Values estimated by a neural network for known or invented materials (not first-principles results).

ML-r2SCAN+rVV10 with HSE06 band edges run on interface between Nb (110) and β-YF3-type YF3 (001) finished: Schottky barrier Φ_n = 3.41 eV
ML-r2SCAN+rVV10 with HSE06 band edges run on interface between Ti (0001) and Sn-ended orthorhombic perovskite-type SrSnO3 (010) finished: Schottky barrier Φ_n = 0.13 eV